Surrogate-model predictions

Compound & Functional & Remark & W$_{sep}$ [J/m^2] \\
\hline
film of Pr$_2$O$_3$ (0001) [P$\bar{3}$m1] on Ag$_3$AsS$_4$ (010) [Pmn2$_1$] & ML-estimated r²SCAN+rVV10 & - & 1 \\
film of TiRe (100) [Pm$\bar{3}$m] on CoGa (110) [Pm$\bar{3}$m] & ML-estimated r²SCAN+rVV10 & - & 4.3 \\
film of YbIn (111) [Pm$\bar{3}$m] on Ta (110) [Im$\bar{3}$m] & ML-estimated r²SCAN+rVV10 & - & 2.7 \\
film of V$_3$B$_2$ (100) [P4/mbm] on TiPtGe (100) [F$\bar{4}$3m] & ML-estimated r²SCAN+rVV10 & this method failed a lab check: work of separation & 5 \\
film of CdSe (111)A [F$\bar{4}$3m] on BaMg$_2$As$_2$ (0001) [P$\bar{3}$m1] & ML-estimated r²SCAN+rVV10 & - & 0.9 \\
film of AlGaN$_2$ (010) [Pmc2$_1$] [wurtzite (10-10)] on CuAlTe$_2$ (103) [I$\bar{4}$2d] & ML-estimated r²SCAN+rVV10 & - & 1 \\
film of PtAl (111) [P2$_1$3] on ScAl$_3$C$_3$ (0001) [P6$_3$/mmc] & ML-estimated r²SCAN+rVV10 & this method failed a lab check: work of separation & 3.3 \\
film of TbHg (111) [Pm$\bar{3}$m] on MgPd (100) [Pm$\bar{3}$m] & ML-estimated r²SCAN+rVV10 & - & 2.7 \\
film of Nb$_3$S$_4$ (11$\bar{2}$0) [P6$_3$/m] on CdS (10$\bar{1}$0) [P6$_3$mc] & ML-estimated r²SCAN+rVV10 & this method failed a lab check: work of separation & 0.7 \\
film of TaP (001) [I4$_1$md] on Ho (10$\bar{1}$0) [P6$_3$/mmc] & ML-estimated r²SCAN+rVV10 & - & 3.9 \\
film of CrB$_4$ (100) [Pnnm] on CoGe$_2$ (111) [Cmce] & ML-estimated r²SCAN+rVV10 & - & 3.8 \\
Ibam Ba2ZnBi2(010) on P63mc CdS(11-20) & ML-estimated r²SCAN+rVV10 & - & 0.9 \\
Pm-3m SrMg(100) on P-3m1 Ta2C(01-11) & ML-estimated r²SCAN+rVV10 & - & 2.2 \\
film of MgCu$_2$ (111) [Fd$\bar{3}$m] on Nb (110) [Im$\bar{3}$m] & ML-estimated r²SCAN+rVV10 & - & 3.5 \\
film of PtSi (011) [Pnma] on WN (10$\bar{1}$0) [P$\bar{6}$m2] & ML-estimated r²SCAN+rVV10 & - & 1.5 \\
R3m NiS(10-11) on P-6m2 WC(10-11) & ML-estimated r²SCAN+rVV10 & - & 3.2 \\